Rough figures, taken from calculations and perturbed at random

approximate HSE06 predicts that interstitial He (Heᵢ) diffusion in gallium arsenide (GaAs) [F4̄3m, cubic] (zinc-blende, q = 0) has a ΔEm for 3D migration of 0.44 eV.